Surrogate-model predictions

hexagonal Ru(0001)/rhombohedral SrSn2As2(0001) junction by surrogate r²SCAN+rVV10 → work of separation 2 J/m²
hexagonal LaGa2(0001)/cubic ThN(100) junction by surrogate r²SCAN+rVV10 → work of separation 2 J/m²
A15 Nb3Au(110)/face-centered cubic Au(110) junction by surrogate r²SCAN+rVV10 → work of separation 4.2 J/m²
Pm-3m NdB6(111) on P4/mmm BaNb4O6(001) by surrogate r²SCAN+rVV10 → work of separation 1.2 J/m²
4H-CdBr2(0001)/hexagonal GaN(10-10) junction by surrogate r²SCAN+rVV10 → work of separation 0.3 J/m²
P6/mmm LaCu2(10-11) on P4/nmm AgLaOS(001) by surrogate r²SCAN+rVV10 (remark: this method failed a lab check: work of separation) → work of separation 2.2 J/m²
tetragonal NbAs(001)/trigonal Pr2O2S(01-11) junction by surrogate r²SCAN+rVV10 (remark: this method failed a lab check: work of separation) → work of separation 1.6 J/m²
tetragonal Mn2Au(110)/TiO2(100) [P42/mnm] junction by surrogate r²SCAN+rVV10 (remark: this method failed a lab check: work of separation) → work of separation 1.4 J/m²